monolayer TiS3 on CuZn(110) by ML-r2SCAN+rVV10 with HSE06 band edges (remark: this method failed a lab check) => Schottky barrier to the conduction band 0.18 eV
trigonal Na2Sn2Ge2O7 [P-3], (10-11) face, from the bulk band edges by ML-DFT-r2SCAN => E_vac − E_VBM 5.14 eV
trigonal MgCl2(0001) grown on hexagonal Sm(0001), fit 2 by ML-r2SCAN+rVV10 (remark: this method failed a lab check) => work of separation W_sep 0.48 J m⁻²
Si0.71Ti0.29O1.195N0.537 glass by ML-DFT-r2SCAN (remark: a learned potential made the glass) => predicted E_g including tail states 1.98 eV
film of NbTe2 on AlGaN2(0001) by ML-r2SCAN with HSE06 band edges (remark: this method failed a lab check) => Schottky barrier to the conduction band 0.94 eV
La2O2Te [P-3m1] by ML-DFT-r2SCAN => ε(0) 16.6
SrHfO3/Ba0.5Pb0.5Hf0.75Ti0.25O3 heterostructure on GdScO3(001) by an ML model of a dielectric-dependent hybrid + SOC (remark: this method failed a lab check) => conduction band discontinuity ΔE_c (positive if higher in Ba0.5Pb0.5Hf0.75Ti0.25O3) -1.67 eV
monolayer MoSe2 contacted by NbC(100) by ML-r2SCAN+rVV10 with HSE06 band edges (remark: this method failed a lab check) => Schottky barrier to the conduction band 0.30 eV
Li2TiZn2O5 [P-1] by ML-r2SCAN+U => K_0 111 GPa
F-43m ScNiBi(110) on P213 RuSi(110) by ML-r2SCAN+rVV10 with HSE06 band edges => valence band discontinuity ΔE_v (positive if higher in ScNiBi) 0.08 eV
Cs2NaLaN2 [Ibam] by ML-r2SCAN+rVV10 => m_h* 1.65 m_0
28.2In2O3·35.9MgO·26.9SnO2·9SiO2 glass by ML-DFT-r2SCAN (remark: a learned potential made the glass) => zero-frequency dielectric constant 13.6